Machine-learning estimates, not calculations

[ML-predicted r2SCAN+rVV10] Aem2 Ta3S2(010) on Pm-3m HoHg(100): ideal work of separation (W_sep) = 2.18 J m⁻²
[ML-predicted r2SCAN+rVV10] Pm-3n V3Si(100) on Pm-3m SmRh(100): ideal work of separation (W_sep) = 4.4 J m⁻²
[ML-predicted r2SCAN+rVV10] CuS(0001) (P63/mmc)/V(110) (Im-3m): ideal work of separation (W_sep) = 4.92 J m⁻²
[ML-predicted r2SCAN+rVV10] YIr2(111) (Fd-3m)/TiAl3(001) (I4/mmm): ideal work of separation (W_sep) = 3.82 J m⁻²
[ML-predicted r2SCAN+rVV10] TiAl3(001) (I4/mmm)/CoS2(100) (Pa-3): ideal work of separation (W_sep) = 3.21 J m⁻²
[ML-predicted r2SCAN+rVV10] interface between Pt(111) and Nb2O5(110) (remark: this method failed a lab check: a work of adhesion's change between two substrates): separation work = 1.11 J m⁻²
[ML-predicted r2SCAN+rVV10] interface between In(101) and LiGaO2(010) (remark: this method failed a lab check: a work of adhesion's change between two substrates): separation work = 0.92 J m⁻²
[ML-predicted r2SCAN+rVV10] Pnma HfSi(001) on Fm-3m Co2MnSi(111): ideal work of separation (W_sep) = 4.54 J m⁻²
[ML-predicted r2SCAN+rVV10] NbIr3(110) (Pm-3m)/AlInN2(110) (Pmc21) [wurtzite (10-10)] (remark: this method failed a lab check: work of separation): ideal work of separation (W_sep) = 3.36 J m⁻²
[ML-predicted r2SCAN+rVV10] Cu(100) (Fm-3m)/Fe(110) (Im-3m): ideal work of separation (W_sep) = 3.57 J m⁻²
[ML-predicted r2SCAN+rVV10] P-3m1 TiS2(0001) on Fm-3m K2O(111): ideal work of separation (W_sep) = 0.53 J m⁻²
[ML-predicted r2SCAN+rVV10] YNi2(110) (Fd-3m)/Ni3Sn4(20-1) (C2/m): ideal work of separation (W_sep) = 3.24 J m⁻²
[ML-predicted r2SCAN+rVV10] Co(0001) on ZrO2(100) (polar orthorhombic hafnia structure) (remark: this method failed a lab check: a work of adhesion's change between two substrates): separation work = 1.48 J m⁻²
[ML-predicted r2SCAN+rVV10] Ru(0001) (P63/mmc)/ZnSnP2(101) (I-42d) (remark: this method failed a lab check: work of separation): ideal work of separation (W_sep) = 2.7 J m⁻²
[ML-predicted r2SCAN+rVV10] Au(001) on NbC(110) (rock salt structure) (remark: this method has passed no lab check, and failed one on pairs that react): separation work = 2.86 J m⁻²
[ML-predicted r2SCAN+rVV10] Pnma Ni2Si(001) on Fm-3m CaO(100) (remark: this method failed a lab check: work of separation): ideal work of separation (W_sep) = 1.04 J m⁻²
[ML-predicted r2SCAN+rVV10] RuAl(111) (Pm-3m)/HfSe3(001) (P21/m) (remark: this method failed a lab check: work of separation): ideal work of separation (W_sep) = 2.24 J m⁻²
[ML-predicted r2SCAN+rVV10] Ta(111) (Im-3m)/SiO2(01-11) (P3221) (remark: this method failed a lab check: work of separation): ideal work of separation (W_sep) = 2.55 J m⁻²
[ML-predicted r2SCAN+rVV10] P-43m Cu3TaS4(110) on R3c BiAlO3(11-20): ideal work of separation (W_sep) = 1.08 J m⁻²
[ML-predicted r2SCAN+rVV10] VN(100) (Fm-3m)/PdTe2(0001) (P-3m1): ideal work of separation (W_sep) = 0.97 J m⁻²
[ML-predicted r2SCAN+rVV10] Pm-3m NdCd(111) on Pm-3m HoHg(111): ideal work of separation (W_sep) = 2.77 J m⁻²
[ML-predicted r2SCAN+rVV10] ScRh3(110) (Pm-3m)/BaO2(001) (I4/mmm) (remark: this method failed a lab check: work of separation): ideal work of separation (W_sep) = 3.16 J m⁻²
[ML-predicted r2SCAN+rVV10] R-3m AgScO2(0001) on Fm-3m NaF(100): ideal work of separation (W_sep) = 0.49 J m⁻²
[ML-predicted r2SCAN+rVV10] Im-3m Nb(110) on Fm-3m PbTe(111) (remark: this method failed a lab check: work of separation): ideal work of separation (W_sep) = 1.99 J m⁻²
[ML-predicted r2SCAN+rVV10] Ru(10-11) (P63/mmc)/Th(111) (Fm-3m): ideal work of separation (W_sep) = 4.39 J m⁻²
[ML-predicted r2SCAN+rVV10] SrSnO3(010) (Pnma)/TaON(100) (P21/c): ideal work of separation (W_sep) = 1.2 J m⁻²
[ML-predicted r2SCAN+rVV10] PtCoO2(01-12) (R-3m)/CsCuO(110) (Cmcm) (remark: this method failed a lab check: work of separation): ideal work of separation (W_sep) = 0.63 J m⁻²
[ML-predicted r2SCAN+rVV10] Co2MnGe(100) (Fm-3m)/Pt3Ge(101) (I4/mcm): ideal work of separation (W_sep) = 3.89 J m⁻²
[ML-predicted r2SCAN+rVV10] Al(110) (Fm-3m)/AgAlO2(10-10) (P63/mmc) (remark: this method failed a lab check: work of separation): ideal work of separation (W_sep) = 2.13 J m⁻²
[ML-predicted r2SCAN+rVV10] Ca4Sb2O(001) (I4/mmm)/Ba4As2O(001) (I4/mmm): ideal work of separation (W_sep) = 0.57 J m⁻²
[ML-predicted r2SCAN+rVV10] WB(001) (I41/amd)/Sr4As2O(001) (I4/mmm) (remark: this method failed a lab check: work of separation): ideal work of separation (W_sep) = 1.08 J m⁻²
[ML-predicted r2SCAN+rVV10] TaP(103) (I41md)/TaB(001) (Cmcm): ideal work of separation (W_sep) = 3.49 J m⁻²